Predictions of a model fitted to DFT for materials that may not exist:

Calculations on the RaSrF$_4$ (010) surface (space group Cmc2$_1$) with ML-r2SCAN+rVV10 yield a VBM depth below vacuum of 7.77 eV.
With ML-r2SCAN meta-GGA, we obtain for the RaF$_2$ (20$\bar{2}$3) surface (space group P6$_3$/mmc) a VBM depth below vacuum of 6.48 eV.
With ML-r2SCAN meta-GGA, we obtain for the HfTh$_2$N$_4$ (0001) surface (space group R$\bar{3}$m) a VBM depth below vacuum of 4.59 eV.
Calculations on the Rb$_2$SnS$_3$ (101) surface (space group C2/m) with ML-r2SCAN+rVV10 yield a VBM depth below vacuum of 4.98 eV.
With ML-r2SCAN meta-GGA, we obtain for the (101) surface of SiGeAs10 (space group P43212) a VBM depth below vacuum of 5.22 eV.
Calculations on the cubic CsTaO$_3$ (211) surface with ML-r2SCAN meta-GGA yield a VBM depth below vacuum of 5.51 eV.
With ML-r2SCAN meta-GGA, we obtain for the Cs$_2$Na$_2$TiO$_4$ (101) surface (space group P$\bar{1}$) a VBM depth below vacuum of 3.35 eV.
Calculations on the RaLa$_2$F$_8$ (11$\bar{1}$) surface (space group C2/m) with ML-r2SCAN meta-GGA yield a VBM depth below vacuum of 8.32 eV.
Calculations on the AlCO$_2$ (10$\bar{2}$) surface (space group P2$_1$/c) with ML-r2SCAN meta-GGA yield a VBM depth below vacuum of 6.28 eV.
Calculations on the NaPF$_6$·3H$_2$O (10$\bar{1}$0) surface (space group P6$_3$mc) with ML-r2SCAN+rVV10 yield a VBM depth below vacuum of 8.04 eV.
With ML-r2SCAN meta-GGA, we obtain for the Ag$_2$HgGeTe$_2$S$_2$ (110) surface (space group Pmn2$_1$) a VBM depth below vacuum of 5.30 eV.
Calculations on the (-221) surface of Mg2Ga3CrO8 (space group P-1) with ML-r2SCAN meta-GGA yield a VBM depth below vacuum of 5.28 eV.
Calculations on the CsGaTeBr$_2$ (010) surface (space group P$\bar{1}$) with ML-r2SCAN meta-GGA yield a VBM depth below vacuum of 5.47 eV.
With ML-r2SCAN meta-GGA, we obtain for the Mg$_2$Nb$_2$O$_7$ (001) surface (space group C2/m) a VBM depth below vacuum of 7.73 eV.
Calculations on the (100) surface of NaOH·H2O (space group Pbca) with ML-r2SCAN+rVV10 yield a VBM depth below vacuum of 5.38 eV.
With ML-r2SCAN meta-GGA, we obtain for the (100) surface of Cu2AlBSe4 (space group I-4) a VBM depth below vacuum of 5.19 eV.